Estimates for ideal, clean interfaces

[ML-predicted r2SCAN+rVV10] YP(100) (Fm-3m) grown on Na2S(111) (Fm-3m) (remark: this method failed a lab check: work of separation): work of separation = 0.45 J m-2
[ML-predicted r2SCAN+rVV10] HoRh(110) (Pm-3m) grown on KBiS2(10-14) (R-3m) (remark: this method failed a lab check: work of separation): work of separation = 1.76 J m-2
[ML-predicted r2SCAN+rVV10] ErMg(100) (Pm-3m) grown on MnTiO3(01-12) (R-3) (remark: this method failed a lab check: work of separation): work of separation = 3.09 J m-2
[ML-predicted r2SCAN+rVV10] Pm-3m MgPd(111) on Pm-3m PdCu3(111): work of separation = 2.91 J m-2
[ML-predicted r2SCAN+rVV10] ZrB12(111) (Fm-3m) grown on MnIr(110) (P4/mmm): work of separation = 4.85 J m-2
[ML-predicted r2SCAN+rVV10] SeO2(100) (P42/mbc) grown on SiO2(101) (P41212): work of separation = 2.07 J m-2
[ML-predicted r2SCAN+rVV10] CsCl(110) (Pm-3m) grown on BaAu2O4(110) (I41/a): work of separation = 0.31 J m-2
[ML-predicted r2SCAN+rVV10] CoGe2(110) (Cmce) grown on SrHg(110) (Pm-3m): work of separation = 1.96 J m-2